Rough figures, taken from calculations and perturbed at random

Calculations on the nitrogen–magnesium complex (N_{O}–Mg_{Al}) in alpha-aluminum oxide with approximate DFT-HSE06 yield a (+/0) charge transition level above the VBM of 1.76 eV.
Calculations on F on O's site next to a vacancy of O in cubic Sc2O3 (Ia-3) with approximate DFT-HSE06 yield an acceptor ionization energy (0/-) of 5.25 eV.
Calculations on the magnesium–gallium complex (Mg_{Ti}–Ga_{Ti}) in rutile (titanium dioxide) with approximate DFT-HSE06 (remark: sensitive to the host's soft mode; Ga_Ti–Mg_Ti(0) may not be converged) yield a (0/3-) charge transition level above the VBM of 0.05 eV.
With approximate DFT-HSE06, we obtain for the germanium–carbon complex (Ge_{Si}–C_{Si}) in beta-silicon nitride a (+/0) charge transition level above the VBM of 0.56 eV.
Calculations on the oxygen–oxygen complex (O_{i}–O_{i}) in monoclinic gallium(III) oxide with approximate DFT-HSE06 (remark: O_i–O_i(-4) may not be converged) yield a (2-/4-) charge transition level above the VBM of 3.68 eV.
Calculations on the lithium–aluminum complex (Li_{Zn}–Al_{Ga}) in IGZO (P2/m, No. 10) (an ordered alloy) with approximate DFT-HSE06 yield an acceptor ionization energy (0/-) of 0.83 eV.
Calculations on interstitial H next to interstitial H in 3C-SiC (F-43m) with approximate DFT-HSE06 yield a (2+/0) charge transition level above the VBM of 1.18 eV.
Calculations on Ga on Mg's site next to a vacancy of Mg in MgO (Fm-3m) with approximate DFT-HSE06 yield a (2+/+) charge transition level above the VBM of -0.24 eV.